an ML model of the study of a defect (r2SCAN, against HSE06's band edges) gives Hᵢ in orthorhombic CaTiO₃ (No. 62) (remark: further charges may be stable) a formation energy of the defect with the Fermi level at mid-gap, under growth conditions that favour it of 0.11 eV.
ML-r2SCAN with HSE06 band edges gives As_Si in monoclinic Sr₈PtSi₂O₁₄ (No. 5) (Δμ at the growth limit of lowest defect ΔHf) (remark: further charges may be stable) a formation energy ΔEf with the Fermi level at the center of the bandgap of 0.92 eV.
ML-r2SCAN with HSE06 band edges predicts that V_Pt in tetragonal Pd₂PtS₃ (No. 131) (Δμ at the growth limit of lowest defect ΔHf) (remark: further charges may be stable) has a formation energy ΔEf with the Fermi level at the center of the bandgap of 1.59 eV.
ML-r2SCAN+rVV10 with HSE06 band edges predicts that Co_Sb in tetragonal Ga₂AlSb₃ (No. 119) (Δμ at the growth limit of lowest defect ΔHf) (remark: further charges may be stable) has a formation energy ΔEf with the Fermi level at the center of the bandgap of 2.17 eV.
ML-r2SCAN with HSE06 band edges predicts that Ga_Ca in triclinic Sr₂CaGa₆Si₆O₂₄ (No. 2) (Δμ at the growth limit of lowest defect ΔHf) (remark: further charges may be stable) has a formation energy ΔEf with the Fermi level at the center of the bandgap of 1.24 eV.
ML-r2SCAN with HSE06 band edges gives S_Se in orthorhombic BaB₂Se₆ (No. 64) (Δμ at the growth limit of lowest defect ΔHf) (remark: further charges may be stable) a formation energy ΔEf with the Fermi level at the center of the bandgap of 0.24 eV.
an ML model of the study of a defect (r2SCAN+rVV10, against HSE06's band edges) predicts that Zn on Ga's site in InGa2CrS6 (C2/c) (remark: further charges may be stable) has a formation energy of the defect with the Fermi level at mid-gap, under growth conditions that favour it of 0.36 eV.
ML-r2SCAN with HSE06 band edges predicts that V_Ga in tetragonal Ga₂GeSe (No. 122) (Δμ at the growth limit of lowest defect ΔHf) (remark: further charges may be stable) has a formation energy ΔEf with the Fermi level at the center of the bandgap of 1.93 eV.
an ML model of the study of a defect (r2SCAN, against HSE06's band edges) gives F_O in tetragonal TiO₂ (No. 141) (remark: further charges may be stable) a formation energy of the defect with the Fermi level at mid-gap, under growth conditions that favour it of -1.81 eV.
ML-r2SCAN+rVV10 with HSE06 band edges predicts that Ba_Sc in orthorhombic BaSc₂Te₄ (No. 62) (Δμ at the growth limit of lowest defect ΔHf) (remark: further charges may be stable) has a formation energy ΔEf with the Fermi level at the center of the bandgap of 1.27 eV.
ML-r2SCAN with HSE06 band edges predicts that Co_Ni in orthorhombic NiZrF₆ (No. 67) (Δμ at the growth limit of lowest defect ΔHf) (remark: further charges may be stable) has a formation energy ΔEf with the Fermi level at the center of the bandgap of 0.37 eV.
ML-r2SCAN with HSE06 band edges predicts that Oᵢ in orthorhombic GdScWO₆ (No. 33) (Δμ at the growth limit of lowest defect ΔHf) (remark: further charges may be stable) has a formation energy ΔEf with the Fermi level at the center of the bandgap of 2.63 eV.
an ML model of the study of a defect (r2SCAN, against HSE06's band edges) gives Agᵢ in andalusite (Al₂SiO₅) (remark: further charges may be stable) a formation energy of the defect with the Fermi level at mid-gap, under growth conditions that favour it of 2.00 eV.
ML-r2SCAN with HSE06 band edges predicts that Dy on Sr's site in SrGa2O4 (P63) (in the growth that favours it most) (remark: further charges may be stable) has a formation energy ΔEf with the Fermi level at the center of the bandgap of -0.30 eV.
ML-r2SCAN with HSE06 band edges gives Mgᵢ in cubic Na₂MgGe (No. 215) (Δμ at the growth limit of lowest defect ΔHf) (remark: further charges may be stable) a formation energy ΔEf with the Fermi level at the center of the bandgap of 2.10 eV.
ML-r2SCAN+rVV10 with HSE06 band edges gives Br_Te in monoclinic BiInTeS₂ (No. 11) (Δμ at the growth limit of lowest defect ΔHf) (remark: further charges may be stable) a formation energy ΔEf with the Fermi level at the center of the bandgap of -0.15 eV.
an ML model of the study of a defect (r2SCAN+rVV10, against HSE06's band edges) predicts that O_H in trigonal AcH₂I (No. 164) (remark: further charges may be stable) has a formation energy of the defect with the Fermi level at mid-gap, under growth conditions that favour it of 1.47 eV.
ML-r2SCAN with HSE06 band edges predicts that C_Sb in orthorhombic MgSbF₅ (No. 63) (Δμ at the growth limit of lowest defect ΔHf) (remark: further charges may be stable) has a formation energy ΔEf with the Fermi level at the center of the bandgap of 3.13 eV.
ML-r2SCAN+rVV10 with HSE06 band edges predicts that Mn_Mg in monoclinic Ca₅MgSe₆ (No. 12) (Δμ at the growth limit of lowest defect ΔHf) (remark: further charges may be stable) has a formation energy ΔEf with the Fermi level at the center of the bandgap of -0.11 eV.
an ML model of the study of a defect (r2SCAN+rVV10, against HSE06's band edges, with one trapped carrier's self-interaction removed) gives W_Cd in tetragonal ordered Mg₀.₂₅Cd₀.₅Zn₀.₂₅Se (No. 82) (remark: further charges may be stable) a formation energy of the defect with the Fermi level at mid-gap, under growth conditions that favour it of 2.56 eV.
ML-r2SCAN+rVV10 with HSE06 band edges gives P_Zn in cubic ordered Mg₀.₅Zn₀.₅Co₂S₄ (No. 216) (Δμ at the growth limit of lowest defect ΔHf) (remark: further charges may be stable) a formation energy ΔEf with the Fermi level at the center of the bandgap of 1.12 eV.
ML-r2SCAN with HSE06 band edges gives Mg vacancy in Ni4MgSi2N6 (Fddd) (in the growth that favours it most) (remark: further charges may be stable) a formation energy ΔEf with the Fermi level at the center of the bandgap of 2.76 eV.
ML-r2SCAN+rVV10 with HSE06 band edges predicts that Se vacancy in BaSe (Fm-3m) (in the growth that favours it most) (remark: further charges may be stable) has a formation energy ΔEf with the Fermi level at the center of the bandgap of -1.03 eV.
ML-r2SCAN with HSE06 band edges predicts that Oᵢ in tetragonal ordered Sn₀.₇₅Ge₀.₂₅O₂ (No. 121) (Δμ at the growth limit of lowest defect ΔHf) (remark: further charges may be stable) has a formation energy ΔEf with the Fermi level at the center of the bandgap of 3.43 eV.